K(110)/CaO(001) interface
functional: ML-r²SCAN+rVV10 with HSE06 band edges
barrier height Φ_Bn: 1.96 eV

Mo(110) on CaO(110) (rock salt structure)
functional: ML-r²SCAN+rVV10 with HSE06 band edges
barrier height Φ_Bn: 1.54 eV

Ir(001)/Y2Si2O7(111) interface
functional: ML-r²SCAN+rVV10 with HSE06 band edges
barrier height Φ_Bn: 2.97 eV

Pb(111)/CdF2(110) interface
functional: ML-r²SCAN+rVV10 with HSE06 band edges
barrier height Φ_Bn: 0.54 eV

Zr(0001)/CaTiO3(100) interface
functional: ML-r²SCAN+rVV10 with HSE06 band edges
barrier height Φ_Bn: 0.00 eV

Al(111)/CaWO4(001) interface
functional: ML-r²SCAN+rVV10 with HSE06 band edges
barrier height Φ_Bn: 0.79 eV

TiN(001)/β-silicon nitride-structured Si3N4(10−10) interface
functional: ML-r²SCAN+rVV10 with HSE06 band edges
barrier height Φ_Bn: 3.22 eV

Ir(001)/MgSiN2(100) interface
functional: ML-r²SCAN+rVV10 with HSE06 band edges
barrier height Φ_Bn: 3.47 eV

Os(0001)/Ta2O5(111) interface
functional: ML-r²SCAN+rVV10 with HSE06 band edges
barrier height Φ_Bn: 1.37 eV

Ir(001)/4H-structured SiC(11−20) interface
functional: ML-r²SCAN+rVV10 with HSE06 band edges
barrier height Φ_Bn: 1.78 eV

Fe(110) on YF3(111) (β-YF3 structure)
functional: ML-r²SCAN+rVV10 with HSE06 band edges
barrier height Φ_Bn: 3.83 eV

Re(0001) on SrF2(111) (fluorite structure)
functional: ML-r²SCAN+rVV10 with HSE06 band edges
barrier height Φ_Bn: 3.38 eV

Au(001) on Sr-ended SrHfO3(010) (orthorhombic perovskite structure)
functional: ML-r²SCAN+rVV10 with HSE06 band edges
barrier height Φ_Bn: 3.40 eV

Co(0001)/CaWO4(001) interface
functional: ML-r²SCAN+rVV10 with HSE06 band edges
barrier height Φ_Bn: 1.36 eV

CuZn(110)/LaPO4(010) interface
functional: ML-r²SCAN+rVV10 with HSE06 band edges
barrier height Φ_Bn: 3.58 eV

Pt3Sn(111)/LiYF4(112) interface
functional: ML-r²SCAN+rVV10 with HSE06 band edges
barrier height Φ_Bn: 4.71 eV